Neural-network predictions (not calculations)

We ran ML-r2SCAN+rVV10 on monolayer SnS on Td-MoTe2 and found that its unrelaxed interfacial cleavage energy is 0.33 J m-2.
We ran ML-r2SCAN+rVV10 on monolayer α-In2Se3 (tetrahedral In down) on Au(110) and found that its unrelaxed interfacial cleavage energy is 0.63 J m-2.
We ran ML-r2SCAN+rVV10 on the Pb(110)/BiOBr monolayer junction and found that its unrelaxed interfacial cleavage energy is 0.29 J m-2.
We ran ML-r2SCAN+rVV10 on the Pt(100)/MoSe2 monolayer junction and found that its unrelaxed interfacial cleavage energy is 1.43 J m-2.
We ran ML-r2SCAN+rVV10 on the As(01-12)/WSi2N4 monolayer junction and found that its unrelaxed interfacial cleavage energy is 0.33 J m-2.
When the Ir(100)/WSSe monolayer (Se side down) junction is calculated with ML-r2SCAN+rVV10, the unrelaxed interfacial cleavage energy is 1.41 J m-2.
When the ZrN(100)/GeSe monolayer junction is calculated with ML-r2SCAN+rVV10, the unrelaxed interfacial cleavage energy is 1.27 J m-2.
When the Y(0001)/α-In2Se3 monolayer (tetrahedral In down) junction is calculated with ML-r2SCAN+rVV10, the unrelaxed interfacial cleavage energy is 5.78 J m-2.
We ran ML-r2SCAN+rVV10 on the Ir(110)/InSe monolayer junction and found that its unrelaxed interfacial cleavage energy is 2.06 J m-2.
When the Cu(100)/SnS2 monolayer junction is calculated with ML-r2SCAN+rVV10, the unrelaxed interfacial cleavage energy is 3.89 J m-2.
When the NiAl(110)/MoSe2 monolayer junction is calculated with ML-r2SCAN+rVV10, the unrelaxed interfacial cleavage energy is 0.74 J m-2.
We ran ML-r2SCAN+rVV10 on monolayer PtSe2 on As(0001) and found that its unrelaxed interfacial cleavage energy is 0.29 J m-2.